Li3Ca2BiO6 [C2/m] by ML-r2SCAN => formation energy with spin-orbit coupling -2.15 eV/atom
cubic Y-Au compound YAu [Pm3̄m, cubic], (110) facet by ML-r2SCAN => tensile surface stress averaged over directions 1.78 N/m
tetragonal Sc-Pd-Al compound ScPd₅Al [P4/mmm, tetragonal] by ML-r2SCAN => elastic constant (C66) 77.1 GPa
cubic lanthanum scandium chromium oxide LaSc₃Cr₄O₁₂ [Im3̄, cubic] by ML-r²SCAN+U => distance to the next valence band of its spin 0.003 eV